Estimates from a network trained on simulations for materials that may not exist (not simulated directly):

We ran an ML model of a dielectric-dependent hybrid with spin–orbit coupling on the Sr0.5Pb0.5Zr0.5Sn0.5O3/KNbO3 heterojunction, strained to SrSnO3 (001) (remark: this method failed a lab check) and found that its conduction band offset ΔEc (positive if lower in Sr0.5Pb0.5Zr0.5Sn0.5O3) is -2.09 eV.
When K0.5Na0.5TaO3/SrSnO3 on Sr0.5Pb0.5HfO3(001) is calculated with an ML model of a dielectric-dependent hybrid with spin–orbit coupling (remark: this method failed a lab check), the conduction band offset ΔEc (positive if lower in K0.5Na0.5TaO3) is -0.12 eV.
We ran an ML model of a dielectric-dependent hybrid with spin–orbit coupling on LaScO3/K0.5Na0.5NbO3 on Sr0.5Pb0.5SnO3(001) (remark: this method failed a lab check) and found that its conduction band offset ΔEc (positive if lower in LaScO3) is -3.07 eV.
When the β-Al2O3/β-Al1.25In0.5Ga0.25O3 heterojunction, strained to β-Al1.25In0.5Ga0.25O3 (−201) is calculated with an ML model of a dielectric-dependent hybrid with spin–orbit coupling (remark: this method failed a lab check), the conduction band offset ΔEc (positive if lower in β-Al2O3) is -1.01 eV.
We ran an ML model of a dielectric-dependent hybrid with spin–orbit coupling on KNbO3/SrZr0.75Ti0.25O3 on KTaO3(001) (remark: this method failed a lab check) and found that its conduction band offset ΔEc (positive if lower in KNbO3) is 1.61 eV.
We ran an ML model of a dielectric-dependent hybrid with spin–orbit coupling on the YxBi1−xScO3 (x = 0.5)/CaxPb1−xTiO3 (x = 0.5) heterojunction, strained to PbSn0.5Ti0.5O3 (001) (remark: this method failed a lab check) and found that its conduction band offset ΔEc (positive if lower in Y0.5Bi0.5ScO3) is -1.59 eV.
We ran an ML model of a dielectric-dependent hybrid with spin–orbit coupling on the BaZrO3/KTaO3 heterojunction, strained to BiInO3 (001) (remark: this method failed a lab check) and found that its conduction band offset ΔEc (positive if lower in BaZrO3) is -1.42 eV.
When β-Al0.75Ga1.25O3/β-Al1.5In0.25Ga0.25O3 on β-Ga2O3(010) is calculated with an ML model of a dielectric-dependent hybrid with spin–orbit coupling (remark: this method failed a lab check), the conduction band offset ΔEc (positive if lower in β-Al0.75Ga1.25O3) is 0.19 eV.
When the NaSbO3/AgTaxSb1−xO3 (x = 0.5) heterojunction, strained to SrTiO3 (001) is calculated with an ML model of a dielectric-dependent hybrid with spin–orbit coupling (remark: this method failed a lab check), the conduction band offset ΔEc (positive if lower in NaSbO3) is 1.61 eV.
We ran an ML model of a dielectric-dependent hybrid with spin–orbit coupling on La0.5Bi0.5Al0.25Sc0.75O3/BiScO3 on KNb0.75Sb0.25O3(001) (remark: this method failed a lab check) and found that its conduction band offset ΔEc (positive if lower in La0.5Bi0.5Al0.25Sc0.75O3) is -0.12 eV.
When the CaZrO3/NaSbO3 heterojunction, strained to LaAl0.75Y0.25O3 (001) is calculated with an ML model of a dielectric-dependent hybrid with spin–orbit coupling (remark: this method failed a lab check), the conduction band offset ΔEc (positive if lower in CaZrO3) is -3.18 eV.
When Ba0.5Pb0.5SnO3/KTaO3 on SrZr0.5Ti0.5O3(001) is calculated with an ML model of a dielectric-dependent hybrid with spin–orbit coupling (remark: this method failed a lab check), the conduction band offset ΔEc (positive if lower in Ba0.5Pb0.5SnO3) is 0.44 eV.
We ran an ML model of a dielectric-dependent hybrid with spin–orbit coupling on Ba0.5Ca0.5HfO3/Sr0.5Ca0.5ZrO3 on SrZrO3(001) (remark: this method failed a lab check) and found that its conduction band offset ΔEc (positive if lower in Ba0.5Ca0.5HfO3) is -0.07 eV.
When the PbHfO3/LaAlxSc1−xO3 (x = 0.5) heterojunction, strained to PbZr0.25Ti0.75O3 (001) is calculated with an ML model of a dielectric-dependent hybrid with spin–orbit coupling (remark: this method failed a lab check), the conduction band offset ΔEc (positive if lower in PbHfO3) is 2.23 eV.
When PbHfO3/KTaO3 on LaAl0.75Sc0.25O3(001) is calculated with an ML model of a dielectric-dependent hybrid with spin–orbit coupling (remark: this method failed a lab check), the conduction band offset ΔEc (positive if lower in PbHfO3) is -0.35 eV.
When the β-(AlxGa1−x)2O3 (x = 0.125)/β-Ga2O3 heterojunction, strained to β-Al1.25In0.25Ga0.5O3 (001) is calculated with an ML model of a dielectric-dependent hybrid with spin–orbit coupling (remark: this method failed a lab check), the conduction band offset ΔEc (positive if lower in β-Al0.25Ga1.75O3) is -0.20 eV.